Approximate values: calculated results with some random noise added.

Q: What is the approximate r²SCAN binding energy (positive if they attract) (F_O(+1) + v_O(+2) → F_O–v_O(+3)) for F on O's site next to a vacancy of O in monoclinic ZrO2 (P21/c)? A: -0.5 eV.
We report the approximate r²SCAN segregation energy (from the interior of Si) for Sn in place of Ge or Si at the interface of Si0.75Ge0.25 on Si(001) (0.42×10¹⁴ per cm²) (remark: the alloy is an ordered stand-in) as -0.01 eV.
Modelling C in place of Ge or Si at the interface of Si0.5Ge0.5 on Ge(001) (1.55×10¹⁴ per cm²) (remark: the alloy is an ordered stand-in) with approximate r²SCAN, one finds that the energy relative to the main interface site (in place of Si, in the first atomic layer of Si0.5Ge0.5) is 0.1 eV.
Estimated transition level above valence band (+2/+1) for the O_{i}–Ti_{Zr} complex in m-ZrO2 (approximate PBE0): about 1.54 eV.
Approximate HSE puts the binding energy (positive if they attract) (between neutral defects) for As on Si's site next to Sb on Si's site in zinc-blende SiGe (F-43m, an ordered alloy) at about -0.2 eV.
The table lists the approximate HSE06+SOC electron barrier from the first layer into the second for an AlAs0.8125P0.1875/Al0.25Ga0.75As0.875P0.125 heterostructure, pseudomorphic on GaAs(001) as about 0.16 eV.
